Machine-learning estimates for materials that may not exist:

We ran ML-r2SCANh on V₂Zn₆Ge₅Mo₄As₃N₂₀ (space group P1̄) and found that its estimated electronic band gap is 0.87 eV.
When the Pt(111) (Fm3̄m)/SrSe(100) (Fm3̄m) interface is calculated with ML-r2SCAN+rVV10 (remark: this method failed a lab check), the separation work is 1.41 J/m^2.